Surrogate-model predictions

Formula & Space group & System & Theory & Remark & Result \\
\hline
C & Fd-3m & Be on C's site next to Be on C's site & ML-HSE06 & - & binding energy (positive if they attract) (Fermi level at the valence band's top) 4.24 eV \\
InGaZnO4 & P2/m & Nb on Zn's site next to Y on In's site, an ordered alloy & surrogate HSE06 & - & binding energy (positive if they attract) (between neutral defects) 0.12 eV \\
bixbyite In2O3 & Ia-3 & C on O's site next to Na on In's site & ML-HSE06 & - & binding energy (positive if they attract) (between neutral defects) 6.48 eV \\
β-gallium sesquioxide & C2/m & C–Se complex (C$_\text{O}$–Se$_\text{O}$) & estimated HSE06 & - & binding energy (positive if they attract) (between neutral defects) 0.83 eV \\
2H-tungsten(IV) sulfide & - & Ga–La complex (Ga$_\text{W}$–La$_\text{W}$) & ML-estimated HSE06 & shallow levels aren't counted & transition level above valence band (-1/-2) 0.75 eV \\
wurtzite aluminium nitride & - & Re–Cl complex (Re$_\text{Al}$–Cl$_\text{i}$) & surrogate HSE06 & - & binding energy (positive if they attract) (Re_Al(+1) + Cl_i(+1) → Re_Al–Cl_i(+2)) 0.19 eV \\
diamond-cubic germanium & - & O–O complex (O$_\text{Ge}$–O$_\text{i}$) & surrogate HSE06 & - & binding energy (positive if they attract) (O_Ge(0) + O_i(0) → O_Ge–O_i(0)) 1.2 eV \\
monoclinic zirconium(IV) oxide & P2$_1$/c & W$_\text{i}$ migration, triply positive & estimated r²SCAN & - & migration barrier 2.6 eV \\
zinc-blende GaP & F-43m & C on P's site next to interstitial Co & surrogate HSE06 & - & binding energy (positive if they attract) (between neutral defects) 2.52 eV \\
rhombohedral lithium metatantalate & R3c & Si$_\text{i}$ migration, doubly negative & ML-estimated r²SCAN & - & migration barrier 1.01 eV \\
hafnon (hafnium(IV) silicate) & - & Cd–Cd complex (Cd$_\text{Hf}$–Cd$_\text{Hf}$) & ML-predicted HSE06 & shallow levels aren't counted & transition level below conduction band (-2/-3) 5.45 eV \\
rhombohedral perovskite lanthanum aluminium oxide & - & Be–Cl complex (Be$_\text{La}$–Cl$_\text{O}$) & estimated HSE06 & - & binding energy (positive if they attract) (Be_La(-3) + Cl_O(+1) → Be_La–Cl_O(-2)) 1.56 eV \\
zinc-blende Si$_{0.5}$Ge$_{0.5}$ & - & F–Sn complex (F$_\text{Si}$–Sn$_\text{Si}$), alloy with ordered site occupancy & ML-estimated HSE06 & shallow levels aren't counted & transition level above valence band (+1/0) 0.68 eV \\
rutile TiO2 & P42/mnm & B on Ti's site next to Sc on Ti's site & estimated HSE06 & shallow levels aren't counted & transition level above valence band (+1/0) 0.46 eV \\
ZnTe & F-43m & Ti on Zn's site next to interstitial H & ML-predicted HSE06 & shallow levels aren't counted & transition level above valence band (+1/-1) 1.26 eV \\
alpha-gallium mononitride & - & C–Cu complex (C$_\text{Ga}$–Cu$_\text{Ga}$) & ML-predicted HSE06 & - & binding energy (positive if they attract) (between neutral defects) 3.6 eV \\
ZrSiO4 & I41/amd & Mg on Si's site next to interstitial Cu & surrogate HSE06 & - & binding energy (positive if they attract) (between neutral defects) 7.33 eV \\
molybdenite (moly disulfide) & P6$_3$/mmc & Al–Co complex (Al$_\text{Mo}$–Co$_\text{i}$) & ML-predicted HSE06 & - & binding energy (positive if they attract) (Fermi level at the conduction band's bottom) 1.34 eV \\
rutile germanium(IV) oxide & P4$_2$/mnm & Br$_\text{i}$ migration, singly negative & ML-HSE06 & - & migration barrier 0.51 eV \\
4H-SiC & P63mc & vacancy of Si next to interstitial Cl & surrogate HSE06 & shallow levels aren't counted & transition level above valence band (+1/0) 0.54 eV \\
orthorhombic yttrium(III) fluoride & Pnma & Pt$_\text{i}$ migration, doubly positive & ML-predicted HSE06 & - & migration barrier 2.01 eV \\
B1 magnesium monoxide & - & Li–C complex (Li$_\text{Mg}$–C$_\text{i}$) & ML-predicted HSE06 & - & binding energy (positive if they attract) (Li_Mg(-1) + C_i(+2) → Li_Mg–C_i(+1)) 1.9 eV \\
wurtzite zinc monoxide & P6$_3$mc & As–Zn complex (As$_\text{O}$–Zn$_\text{i}$) & ML-predicted HSE06 & - & binding energy (positive if they attract) (between neutral defects) 2.71 eV \\
zinc-blende gallium monoarsenide & - & Ge–H complex (Ge$_\text{Ga}$–H$_\text{i}$) & estimated HSE06 & - & binding energy (positive if they attract) (between neutral defects) 1.63 eV \\